According to ML-r²SCAN+rVV10, triclinic NbSb₆Ir₃C₉O₁₀F₄₀ (No. 2) has an electron effective mass of 30 m0.
According to ML-DFT-r2SCAN, monoclinic LaCaAsO₅ (No. 14) has an electronic part of the relative permittivity at the r²SCAN level of 3.4.
According to ML-r²SCAN+rVV10, a (010) slab of monoclinic Ca₂GeSe₄ (No. 11) has a surface energy σ of 0.4 J/m².
At the ML-HSE06 + SOC level, a Zn₀.₅Mg₀.₅S₀.₆₂₅Se₀.₃₇₅/InGaSb (In content 43.75%) heterostructure, coherently strained to (001)-oriented InP (remark: this method failed a lab check) shows an E_c(second layer) - E_c(first layer) of -0.2 eV.